crystal & space group & system & theory & result \\
\hline
Y7BiSe5 & Cmc21 & - & ML-r2SCAN+rVV10 & predicted band gap 0.00 eV \\
Ba$_{2}$Ga$_{5}$Ge$_{3}$ & P$\bar{4}$m2 & - & ML-r2SCAN meta-GGA & formation energy -0.41 eV per atom \\
ZnF2 & P42/mnm & neutral F vacancy, F-rich & ML-r2SCAN meta-GGA & formation energy 5.73 eV \\
HfPd$_{6}$Cu & P4/mmm & - & ML-r2SCAN meta-GGA & predicted band gap 0.00 eV \\